CoAl(110)/GaAsO₄(011̄2) interface | ML-r²SCAN+rVV10 (remark: this method failed a lab check) | work of separation: 1.7 J/m²
film of ε-GaSe(0001) on Pd₃P₂S₈(0001) | ML-r²SCAN+rVV10 with HSE06 band edges | valence offset (film less substrate): 1.6 eV
a-ZrO₂ with a crystalline HfMo overlayer | ML-DFT (r2SCAN) (remark: a learned potential made the glass; this method failed a lab check) | effective work function: 3.6 eV
amorphous Ge₅Sb₅₄Te₄₁ | ML-r²SCAN+rVV10 (remark: a learned potential made the glass) | formation energy: 0.1 eV/atom